# Machine-learning estimates for known or invented materials

At the ML-r2SCAN with HSE06 band edges level, Ge on In's site in InNbO4 in P2/c (remark: further charges may be stable) shows a transition level ε(0/+) measured from the VBM of 4.14 eV. According to ML-r2SCAN+D3, non-crystalline antimony-sulfur (52 at.% Sb and 48 at.% S) (remark: a learned potential made the glass) has an estimated gap without tail states of 1.42 eV. According to ML-r2SCAN+U, PdInF6 in P-1 (T = 300 K) has a lattice thermal conductivity κ_pure of isotopically pure material of 5.6 W/(m K). According to ML-HSE06 + SOC, a SiGe (Ge content 90.625%)/Si0.34375Ge0.625Sn0.03125 heterostructure, (110) orientation, at the in-plane lattice constant of Si (remark: this method failed a lab check) has a hole barrier from the first layer into the second layer of 0.19 eV.